# Predictions of a model fitted to DFT

ML-r²SCAN+rVV10 with HSE06 band edges gives the LaInO3(100) (orthorhombic perovskite type)/TiN(001) interface an n-type barrier height of 0.8 eV.